Estimated by a model fitted to DFT

crystal; functional; remark; work of separation [J/m²]
orthorhombic MgB₇(010)/orthorhombic LaInO₃(100); surrogate r2SCAN+rVV10; -; 2.86
fluorite-type NiSi₂(110)/tetragonal Y₂BiO₂(103); surrogate r2SCAN+rVV10; -; 1.17
Cmce Ga(100) on Cmcm SrSn(010); surrogate r2SCAN+rVV10; -; 1.11
cubic Nb₃Ge(111)/A15 Nb₃Au(111); surrogate r2SCAN+rVV10; -; 4.71
cubic Na₂Se(111)/hexagonal BaAgSb(0001); surrogate r2SCAN+rVV10; -; 0.74
F-43m TmNiSb(100) on P4/nmm PrOI(001); surrogate r2SCAN+rVV10; -; 0.52
hexagonal HfB₂(0001)/hexagonal ZnO(112̄0); surrogate r2SCAN+rVV10; this method failed a lab check: work of separation; 3.59
hexagonal Nb₅N₆(101̄0)/cubic TmAu(110); surrogate r2SCAN+rVV10; -; 3.33
orthorhombic ScGe₂(010)/tetragonal NbAs(001); surrogate r2SCAN+rVV10; -; 4.13
P4/mbm V3B2(110) on Pnma PtSi(101); surrogate r2SCAN+rVV10; -; 4.51
AgMg(110) on LiYF4(101) (scheelite structure); surrogate r2SCAN+rVV10; this method failed a lab check: a work of adhesion's change between two substrates; 0.54
Sr(001) on WSi2(001) (molybdenum disilicide structure); surrogate r2SCAN+rVV10; this method has passed no lab check, and failed one on pairs that react; 2.16
cubic BaMoO₃(110)/orthorhombic Sr₃GeO(100); surrogate r2SCAN+rVV10; this method failed a lab check: work of separation; 1.02
Pnma TiSi(001) on Pmc21 AlGaN2(100) [wurtzite (11-20)]; surrogate r2SCAN+rVV10; this method failed a lab check: work of separation; 1.69
hcp Er(0001)/hexagonal GaN(101̄0); surrogate r2SCAN+rVV10; this method failed a lab check: work of separation; 3.27
hexagonal ZrB₂(101̄1)/hexagonal GaS(0001); surrogate r2SCAN+rVV10; this method failed a lab check: work of separation; 0.57
C49 ZrSi₂(010)/cubic V₃Sn(100); surrogate r2SCAN+rVV10; -; 4.01
rhombohedral NaYS₂(0001)/monoclinic LaNbO₄(221̄); surrogate r2SCAN+rVV10; -; 0.53
cubic LaSn₃(111)/tetragonal Sm₂O₂Te(101); surrogate r2SCAN+rVV10; this method failed a lab check: work of separation; 0.78
Re(0001) on top of BN(0001) (layered boron nitride type); surrogate r2SCAN+rVV10; this method failed its lab check; 0.57
rock-salt LiF(100)/orthorhombic FeP₂(101); surrogate r2SCAN+rVV10; -; 0.39
α-GaGeTe(0001)/rhombohedral SrZrN₂(101̄4); surrogate r2SCAN+rVV10; -; 0.52
Pm-3m BaMoO3(110) on P6/mmm ThNi2(10-10); surrogate r2SCAN+rVV10; -; 2.31
cubic Pd₃Sn(110)/cubic YB₆(110); surrogate r2SCAN+rVV10; -; 3.82
tetragonal ZrH₂(101)/tetragonal CuAlS₂(110); surrogate r2SCAN+rVV10; this method failed a lab check: work of separation; 1.13
C2221 BaNb2O6(010) on I-42d CuAlS2(110); surrogate r2SCAN+rVV10; -; 1.13
bcc K(100)/cubic Si(110); surrogate r2SCAN+rVV10; this method failed a lab check: work of separation; 1.24
hexagonal Ti₂InN(0001)/wurtzite-derived Mg₂PN₃(100); surrogate r2SCAN+rVV10; this method failed a lab check: work of separation; 1.55
Zr(0001) on top of Si-terminated A15-type Mo₃Si(110); surrogate r2SCAN+rVV10; this method has passed no lab check, and failed one on pairs that react; 4.11
antifluorite Mg₂Si(111)/trigonal SnSe₂(0001); surrogate r2SCAN+rVV10; -; 0.73
tetragonal ZnF₂(100)/orthorhombic KO(110); surrogate r2SCAN+rVV10; -; 1.22
R-3m RbSmS2(11-20) on P-3m1 AgScSe2(10-10); surrogate r2SCAN+rVV10; -; 0.72